interface between ZrZn$_2$ and GaSb (100) by ML-r2SCAN with HSE06 band edges (remark: this method failed a lab check) → φ$_{Bn}$ 0.3 eV
interface between NbGa$_3$ and GaP (110) by ML-r2SCAN with HSE06 band edges (remark: this method failed a lab check) → φ$_{Bn}$ 1.2 eV
PdCu on AlGaN2(10-10) by ML-r2SCAN with HSE06 band edges (remark: this method failed a lab check) → φ$_{Bn}$ 2.3 eV
TaB2 on SiGe(110) by ML-r2SCAN with HSE06 band edges (remark: this method failed a lab check) → φ$_{Bn}$ 0.6 eV
IrSn on diamond(110) by ML-r2SCAN with HSE06 band edges (remark: this method failed a lab check) → φ$_{Bn}$ 4.4 eV
interface between ScSi and AlGaN$_2$ (000$\bar{1}$) by ML-r2SCAN with HSE06 band edges (remark: this method failed a lab check) → φ$_{Bn}$ 1.7 eV
interface between Co and GaN (0001) by ML-r2SCAN with HSE06 band edges (remark: this method failed a lab check) → φ$_{Bn}$ 1.5 eV
interface between Ta$_2$Ni and AlGaSb$_2$ (110) by ML-r2SCAN with HSE06 band edges (remark: this method failed a lab check) → φ$_{Bn}$ 0.4 eV
interface between TaNi$_2$ and InGaAs$_2$ (001) by ML-r2SCAN with HSE06 band edges (remark: this method failed a lab check) → φ$_{Bn}$ 0.0 eV
interface between Ag$_3$Sb and β-Ga$_2$O$_3$ (001) by ML-r2SCAN with HSE06 band edges (remark: this method failed a lab check) → φ$_{Bn}$ 1.2 eV
Pd5B2 on 4H-SiC(000-1) by ML-r2SCAN with HSE06 band edges (remark: this method failed a lab check) → φ$_{Bn}$ 1.2 eV
TaRh3 on CdSe(0001) by ML-r2SCAN with HSE06 band edges (remark: this method failed a lab check) → φ$_{Bn}$ -0.2 eV